Output of a DFT surrogate for known or invented materials (not calculations):

| Formula | Symmetry | Functional | Remark | Result |
|---|---|---|---|---|
| SbIrS2 | P3m1, No. 156 | ML-HSE06 | - | estimated band gap 0.49 eV |
| Ni2Ir3 | Cmcm, No. 63 | ML-r2SCAN | - | Drude plasma frequency 4.20 eV |
| Fm-3m Au(111) on Pmn21 AgCd2GaS4(010) | - | ML-r²SCAN+rVV10 with HSE06 band edges | this method failed a lab check | ΦBn 0.98 eV |
| DyPtP | P-6m2, No. 187 | ML-r2SCAN | - | bulk modulus B0 142 GPa |
| TiBPO5 | Pna2_1, No. 33 | ML-r2SCAN | - | valence-band hole effective mass 9.4 mₑ |
| tetragonal niobium arsenide (101)/palmierite-type strontium orthovanadate (01-15) | - | ML-r²SCAN+rVV10 | this method failed a lab check | ideal work of separation 1.38 J m⁻² |
| amorphous Sn15Nb80Se5 | - | ML-r²SCAN with HSE06's shift | a learned potential made the glass; this method failed a lab check | estimated optical band gap (Tauc) 2.68 eV |
| silicon gallium niobium oxide glass (Si0.57Ga0.23Nb0.2O1.985) | - | ML-r²SCAN+rVV10 | a learned potential made the glass | E 60 GPa |